# Neural-network predictions (not calculations)

## Fe(110) on HfN(001) (rock salt structure)
ML-r2SCAN+rVV10 results
remark: this method failed a lab check
work of separation: 3.37 J/m²

## Al (001)/ZrN (001)
ML-r2SCAN+rVV10 results
remark: this method failed a lab check
work of separation: 1.85 J/m²

## NiAl (110)/Mo-ended SrMoO₃ (001)
ML-r2SCAN+rVV10 results
remark: this method failed a lab check
work of separation: 1.96 J/m²

## Au(001) on Ti-ended Ti2SnC(0001) (211 MAX structure)
ML-r2SCAN+rVV10 results
remark: this method failed a lab check
work of separation: 4.49 J/m²